Throughout this document, values are a machine-learned model's estimates of what the named functional would produce, not calculations or measurements. Some random noise has been added.

For Ir(001) deposited over C at 11.3 atoms per nm² on VN(110) (rock salt structure) (remark: this method has passed no lab check, and failed one on pairs that react), the relaxed work of separation (cost per unit area of detaching the film, with the impurity on the more favourable face) expected from surrogate r2SCAN+rVV10 is 3.1 J/m².
The work of separation for an interface holding N at 11.3 atoms per nm² between TiN(001) and TiSi(210) (FeB structure) (remark: this method has passed no lab check, and failed one on pairs that react), according to surrogate r2SCAN+rVV10, is 0.7 J/m2.
Within the surrogate r2SCAN approximation, the impurity-modified work of separation for an overlayer of Be(0001) on Nb-ended NbB2(0001) (aluminium diboride structure) with Zr at 12.0 atoms per nm² at the buried interface (remark: not checked against measurements) takes the value 3.09 J/m².
Going by surrogate r2SCAN, the work of separation (relaxed separated slabs minus the joined interface, per unit area, with the impurity on its preferred side) for the CuAu(101)/Nb2C(01-11) (anti-CdI2 structure) interface with O at an areal density of 3.8 nm^-2 (remark: not checked against measurements) should be about 0.8 J/m2.
For a system consisting of Pt(001) bonded to TiSi2(001) (C54 structure) with 3.4 atoms of N per square nanometre in between (remark: this method has passed no lab check, and failed one on pairs that react), the surrogate r2SCAN+rVV10 work of adhesion (energy per area to part the interface into relaxed surfaces, leaving the impurity where the energy is lower) is 4.62 J/m².
According to surrogate r2SCAN, the film-substrate work of separation (including relaxation, with the impurity remaining on the surface where it is more stable) for rock salt-type SrO(001) coated with Ni(001), with a sheet density of 5.7e14 O atoms per cm² at the boundary (remark: not checked against measurements) equals about 0.4 J/m².
The entry for a layer of Tl(0001) on a substrate of B-ended W2B(001) (CuAl2 structure) with 9.7e14 H atoms per square centimetre sandwiched between them (remark: this method has passed no lab check, and failed one on pairs that react) records the surrogate r2SCAN+rVV10 impurity-modified work of separation as 0.92 J/m2.
With surrogate r2SCAN+rVV10, the work of separation after relaxation for Cr(110) bonded to rutile-type GeO2(110) with F at 14.0 atoms per nm² in between (remark: this method failed a lab check: a work of adhesion's change between two substrates) is 0.40 J/m².
Going by surrogate r2SCAN+rVV10, the relaxed interfacial work of separation for Cr(110) deposited over 1.0e15 N atoms per square centimetre on Pb-ended PbTiO3(100) (tetragonal perovskite structure) (remark: this method failed a lab check: a work of adhesion's change between two substrates) should be 0.8 J/m2.
Entry for an overlayer of NiAl(110) on N-ended ε-TaN-type TaN(11-21) with 2.9 atoms/nm² of Si at the buried interface (remark: this method has passed no lab check, and failed one on pairs that react): surrogate r2SCAN+rVV10 impurity-modified work of separation = about 2.6 J/m².
Note on Sb(0001) deposited over a sheet density of 3.5e14 F atoms per cm² on MnP-type NiGe(011) (remark: this method has passed no lab check, and failed one on pairs that react): work of separation with surrogate r2SCAN+rVV10 is 0.66 J/m².
